Surrogate-model predictions for possibly hypothetical materials:

At the ML-HSE level, SnTeS (P3m1, #156) shows a below-bandgap Fresnel reflectance of 0.273. At the ML-HSE level, Cs6Na2CuSi2SeO11 (R3m, #160) shows a below-bandgap Fresnel reflectance of 0.0670. At the ML-r²SCAN level, Ba3HfTi2N6 (C2/m, #12) shows a below-bandgap Fresnel reflectance of 0.235. At the ML-r²SCAN level, BaCa3Ti4O12 (Pm, #6) shows a below-bandgap Fresnel reflectance of 0.160. According to ML-r²SCAN, Ba2Ca3Si2Ge3Te7 (Pc, #7) has a below-bandgap Fresnel reflectance of 0.249. At the ML-HSE level, gold(III) fluoride (AuF3) (R-3c, #167) shows a below-bandgap Fresnel reflectance of 0.159. At the ML-r2SCAN+U and HSE06 level, BaVF6 (P-1, #2) shows a below-bandgap Fresnel reflectance of 0.0514. According to ML-HSE, CdAs2O6 (P42/mnm) has a below-bandgap Fresnel reflectance of 0.118.